Estimates, from a fitted model

Columns: ML-estimated energy gap [eV]; ML-estimated bulk modulus [GPa]
Ho1.99Nd0.01SO2 4.61 127
Sn2SbS1.1Se0.9I3 1.56 20.8
orthorhombic Pt0.25Ti0.75S2 [Pbca] 0.61 46.4
Pt0.9118Pd0.0582S2 0.84 49.8
Bi2P2SeO11 3.86 75
Li6PO5I 6.40 56
Ge4CuNiN4 1.42 106
Cd8In5O15F 2.74 142